ML estimates (not first-principles results).

crystal  symmetry  method  imaginary permittivity ε″ at 633 nm
LaLuMg14  Pnma  ML-r²SCAN  17.4
Cu4Si2Zr3  Imma  ML-r²SCAN  19.6
CoCr4CuO8  F-43m  ML-r²SCAN  1.6
Cu2NbSn4Y  P4mm  ML-r²SCAN  25.9